At the ML-r²SCAN+rVV10 with HSE06 band edges level, a BaCu<sub>2</sub>Se<sub>2</sub>(001)/cubic CdS(110) stack shows a valence band offset E<sub>v</sub>(BaCu<sub>2</sub>Se<sub>2</sub>) − E<sub>v</sub>(CdS) of 1.37 eV. According to ML-r²SCAN+rVV10 with HSE06 band edges, a SrO<sub>2</sub>(001)/NaN<sub>3</sub>(01-12) stack has a valence band offset E<sub>v</sub>(SrO<sub>2</sub>) − E<sub>v</sub>(NaN<sub>3</sub>) of 0.24 eV. According to ML-DFT-r2SCAN, KCu2RbAs4 [R32] has an electronic part of the relative permittivity at the r²SCAN level of 10.4. According to ML-DFT-r2SCAN, amorphous Ti<sub>0.43</sub>Hf<sub>0.41</sub>Zn<sub>0.16</sub>O<sub>1.84</sub> (remark: a learned potential made the glass) has a low-frequency dielectric constant of 22.7. According to ML-DFT-r2SCAN, La<sub>3</sub>S<sub>7</sub>TiZn [P6<sub>3</sub>] (at 300 K) has a lattice thermal conductivity κ<sub>pure</sub> of isotopically pure material of 1.43 W m⁻¹ K⁻¹. At the ML-r²SCAN with HSE06 band edges level, a sulfur antisite on the silver site in Ag<sub>2</sub>MgS<sub>4</sub>Sn [P-4] (remark: further charges may be stable) shows a donor level (+/0) above E<sub>v</sub> of 0.65 eV. At the ML-DFT-r2SCAN level, K2Zn2Au [Immm] shows an intrinsic resistivity at 300 K of 27.7 uOhm cm. At the ML-DFT-r2SCAN level, Al<sub>2</sub>CS(20-1) surface [Pm] shows a specific surface energy of 1.39 J/m^2.